{"compound": "YFeIrSi2 (yttrium iron iridium silicide)", "space_group": "I4/mmm, no. 139", "system": "Fe–Ir antisite pair, charge: 0", "method": "ML-r²SCAN", "energy to exchange two nearby atoms [eV]": 0.17}